Si0.58Mg0.38Y0.04O1.24N0.24 glass by ML-r2SCAN (remark: a learned potential made the glass) → predicted energy gap including band tails 3.63 eV
CeP4O6(OH)2Cl in Cm, monoclinic by ML-r2SCAN+U (remark: without LO-TO splitting) → highest-frequency Γ mode without LO–TO splitting 2803 cm-1
Bi2LuAlO6 in P21/c, monoclinic by ML-r2SCAN → electron effective mass m* 0.65 m_e
LiCo6Y5Nb3O24 in Cm, (10-1) surface by ML-r2SCAN → E_surf 1.49 J/m²
Ta in P63/mmc, hexagonal, single iridium impurity atom by ML-r2SCAN → solution energy relative to the elemental solute -1.64 eV
a-P2Ti2O9/MoS2 monolayer interface by ML-r2SCAN with hybrid band edges (remark: a learned potential made the glass; this method failed a lab check) → conduction-band offset ΔEc (P2Ti2O9 relative to MoS2) 0.70 eV
(001)-oriented CrTi2Se4 surface in C2/m, monoclinic by ML-RPBE → E_ads(N) from RPBE 0.54 eV
BaPbF6 in Cmme, orthorhombic, F interstitial by ML-r2SCAN with HSE06 band edges (remark: further charges may be stable) → charge-state transition level (+/0) referenced to the VBM 1.58 eV
KLaO2(0001) (R-3m)/CrO2(110) (P42/mnm) junction by ML-r2SCAN+rVV10 (remark: this method failed a lab check) → W_sep 0.87 J/m²
amorphous magnesium aluminum boron oxynitride (Mg0.62Al0.27B0.11O0.956N0.156) by ML-r2SCAN with HSE06's shift (remark: a learned potential made the glass; this method failed a lab check) → predicted optical band gap (Tauc) 4.22 eV
Na2GdIn3Cu2Ge3 in P-4m2, tetragonal, neutral Ge vacancy defect, Ge-rich regime by ML-r2SCAN → formation energy E_f 1.42 eV
Al54Os17 in Immm, orthorhombic, neutral Os vacancy defect, Os-rich regime by ML-r2SCAN → formation energy E_f 2.06 eV
a-Al0.65Ge0.3Si0.05Ox by ML-r2SCAN+rVV10 (remark: a learned potential made the glass) → mass density 3.64 g/cm^3
NaSb2 in C2/m, monoclinic, Sb vacancy defect by ML-r2SCAN+rVV10 with HSE06 band edges (remark: further charges may be stable) → charge-state transition level (0/−) referenced to the VBM 0.09 eV
MoSi2(110)/WSi2N4 monolayer by ML-r2SCAN+rVV10 with HSE06 band edges (remark: this method failed a lab check) → Ec − EF at the interface 0.83 eV
I-42d CuBS2(110) on P-3m1 CaCd2As2(0001) by ML-r2SCAN+rVV10 with HSE06 band edges → valence band offset Ev(CuBS2) − Ev(CaCd2As2) -1.66 eV